Output of a DFT surrogate for real and hypothetical materials.

monoclinic Ga₃AlBeTiTaO₁₁ in P2₁, monoclinic, oxygen vacancy migration, ion charge: -2, path: the easiest | ML-r²SCAN on a learned potential's paths | migration barrier: 1.2 eV
Pb3Fe10SnO20 in C2/m, O migration by the vacancy mechanism, charge: -2, path: the easiest | ML-HSE06 on a learned potential's paths | migration barrier: 0.8 eV
tetragonal Ti₂CoBa₂O₇ in P4̄2₁m, tetragonal, barium vacancy migration, ion charge: 2, path: the easiest | ML-r²SCAN+U on a learned potential's paths | migration barrier: 1.5 eV
ZrS3 in P21/m, S migration by the vacancy mechanism, path: the easiest | ML-r²SCAN+rVV10 on a learned potential's paths | migration barrier: 1.1 eV
tetragonal Ti in P4₂/mnm, tetragonal, titanium vacancy migration, path: the easiest | ML-r²SCAN on a learned potential's paths | migration barrier: 0.4 eV
cubic Ru in Pm3̄n, cubic, ruthenium vacancy migration, path: the easiest | ML-r²SCAN on a learned potential's paths | migration barrier: 1.8 eV
triclinic Ba₁₆Te₇SO₄₀ in P1̄, triclinic, tellurium diffusing interstitially, ion charge: 2, path: the easiest | ML-HSE06 on a learned potential's paths | migration barrier: 1.0 eV
KMg3Si11As9 in I-42d, Mg migration by the vacancy mechanism, charge: 2, path: the easiest | ML-r²SCAN on a learned potential's paths | migration barrier: 0.9 eV
monoclinic Al₈FeMg₃Si₁₀O₃₆ in C2, monoclinic, silicon diffusing interstitially, ion charge: 1, path: the easiest | ML-r²SCAN on a learned potential's paths | migration barrier: 1.9 eV
rhombohedral Hf₈CaO₁₇ in R3, rhombohedral, hafnium vacancy migration, ion charge: 3, path: the easiest | ML-r²SCAN on a learned potential's paths | migration barrier: 3.0 eV
hexagonal Al₉Ru₂Ba in P6/mmm, hexagonal, aluminum diffusing interstitially, path: the easiest | ML-r²SCAN on a learned potential's paths | migration barrier: 0.9 eV
tetragonal NbMnCaSrO₆ in I4̄m2, tetragonal, calcium vacancy migration, ion charge: 2, path: the easiest | ML-HSE06 on a learned potential's paths | migration barrier: 2.3 eV
hexagonal GaN in P6₃mc, hexagonal, nitrogen vacancy migration, ion charge: -3, path: the easiest | ML-r²SCAN on a learned potential's paths | migration barrier: 2.8 eV
cubic NbTl₃S₄ in I4̄3m, cubic, thallium diffusing interstitially, ion charge: 1, path: the easiest | ML-r²SCAN+rVV10 on a learned potential's paths | migration barrier: 0.1 eV
tetragonal Al₇Si₂BP₂N₁₄ in P422, tetragonal, aluminum vacancy migration, ion charge: 3, path: the easiest | ML-HSE06 on a learned potential's paths | migration barrier: 2.0 eV
Sr3Pb2O7 in Cmcm, O migration by the interstitial mechanism, path: the easiest | ML-HSE06 on a learned potential's paths | migration barrier: 1.2 eV